Estimates, from a fitted model

Columns: ML-estimated hardness [GPa]; ML-estimated average atomic volume [Å³]; ML-estimated formation energy [eV/atom]; ML-estimated thermal conductivity k [W/(m K)]; ML-estimated shear modulus G [GPa]
Co<sub>5</sub>Y<sub>2</sub>Ge<sub>4</sub>B<sub>3</sub>: 9.5 13.15 -0.54 14 83
Tm1.8In0.2S3: 3.61 22.8 -2.15 1.6 32.7
FMg: 3.37 12.40 -2.74 38 41.4
Mg7Co6: 3.74 15.91 -0.01 17 39.3
AgGdEuS<sub>3</sub> (Pnma): 1.82 23.1 -1.84 1.1 28.8
Ta<sub>6</sub>Ge<sub>5</sub> (C2/m): 8.9 16.48 -0.38 8 98
Sn<sub>6</sub>Lu<sub>6</sub>Sr: 2.84 26.7 -0.73 12 36.9
AgSmBaS<sub>3</sub>: 2.25 24.8 -1.86 1.0 29.0